## tetragonal GeO2 (I4_1/amd), (001) facet, from the bulk band edges
ML-HSE results
VBM depth below vacuum: 9.47 eV